## K$_{0.5}$Na$_{0.5}$Ta$_{0.25}$Nb$_{0.75}$O$_3$/YLuO$_3$ heterojunction on a (001) NdScO$_3$ substrate
an ML model of a dielectric-dependent hybrid with spin–orbit coupling results
remark: this method failed a lab check
E$_v$(K$_{0.5}$Na$_{0.5}$Ta$_{0.25}$Nb$_{0.75}$O$_3$) - E$_v$(YLuO$_3$): -0.3 eV

## NbNi$_2$Pd$_3$ in Cmmm
ML-r2SCAN results
bulk elastic modulus: 206 GPa

## Zr$_4$Ti$_8$B$_2$N$_7$ in C2/m, neutral N vacancy (VN), μ_N at the N-rich limit
ML-r2SCAN results
defect formation energy: 4.0 eV

## Cu$_3$AsTe$_4$ in P-43m
ML-r²SCAN+rVV10 results
estimated energy band gap: 0.0 eV

## mercury thiochromite in Pnma, (001) slab
ML-r2SCAN results
surface formation energy: 0.7 J/m^2

## amorphous S62Y38 oxynitride with 21% N
an ML model of a learned potential results
mass density: 4.0 g cm⁻³

## Ho4In3 in I4/mmm
ML-r²SCAN+rVV10 results
remark: 4f levels left out
estimated energy band gap: 0.0 eV

## InGaAs (81.25% In)/CdMgS (6.25% Cd) heterojunction on a (001) InP substrate
ML-HSE06 with spin–orbit coupling results
remark: this method failed a lab check
E$_v$(In$_{0.8125}$Ga$_{0.1875}$As) - E$_v$(Cd$_{0.0625}$Mg$_{0.9375}$S): 2.2 eV

## KLi3S2 in P-3m1
ML-r2SCAN results
ion-clamped dielectric constant (r²SCAN): 3.5

## Ag (100) on a ZnGa$_2$O$_4$ (111) substrate
ML-r²SCAN+rVV10 with HSE06 band edges results
remark: this method failed a lab check
E$_c$ − E$_F$ at the interface: 1.7 eV

## glassy Si$_{0.59}$Ta$_{0.3}$La$_{0.11}$O$_x$N$_y$ (N/(N+O) = 0.33)
ML-r2SCAN results
remark: a learned potential made the glass
estimated band gap E$_g$ including band-tail states: 2.6 eV

## PdTe$_2$ (0001) on a SrZn$_2$As$_2$ (0001) substrate
ML-r²SCAN+rVV10 with HSE06 band edges results
remark: this method failed a lab check
E$_c$ − E$_F$ at the interface: 1.0 eV

## a-SiO$_2$/a-HfO$_2$ heterostructure with a ternary oxide interlayer of 75 cation% In and 25 cation% Ca
ML-r2SCAN results
remark: a learned potential made the glass; this method failed a lab check; the HfO2 is largely crystalline
threshold voltage shift ΔV$_{th}$: -0.40 V

## K$_2$HfSc$_2$Ge$_2$S$_9$ in C2/c, temperature: 300 K
ML-r2SCAN results
lattice thermal conductivity without isotope scattering: 1.2 W/(m K)

## Ag$_2$Ga$_2$SeS$_3$ in C2, Si dopant on a Ga site (SiGa)
ML-HSE06 results
remark: further charges may be stable
(0/1+) CTL above the VBM: 2.0 eV

## In$_2$BiAs$_2$ in P-6m2
ML-r²SCAN+rVV10 results
shear modulus μ: 18 GPa

## C$_{22}$H$_{16}$F$_6$O$_2$Se$_2$ in P-1
ML-HSE06 results
estimated energy band gap: 3.1 eV

## BaRh$_2$S$_4$ in Fd-3m
ML-r2SCAN results
direction-averaged coefficient of linear thermal expansion (CLTE) at 300 K: 7 ×10⁻⁶ K⁻¹

## CsSc$_3$O$_5$ in P2$_1$2$_1$2$_1$, (100) slab
ML-r2SCAN results
VBM depth below vacuum: 3.8 eV

## AgMgInSe$_3$ in C2/c, one indium and one magnesium atom with their lattice sites swapped, charge: 0
ML-r2SCAN results
formation energy of a close antisite pair: 0.2 eV

## LaS (100) on a PbS (100) substrate
ML-r²SCAN+rVV10 with HSE06 band edges results
remark: this method failed a lab check
E$_c$ − E$_F$ at the interface: -0.7 eV

## glassy Si$_{0.54}$Y$_{0.33}$Sc$_{0.13}$O$_{1.77}$
ML-r2SCAN results
remark: a learned potential made the glass
formation energy per atom: -3.3 eV atom⁻¹

## NbNi in Cmcm, (010) slab
ML-RPBE results
H adsorption energy (RPBE): -0.7 eV

## Co2ThGaF6 in P-1
ML-HSE06 results
estimated energy band gap: 2.7 eV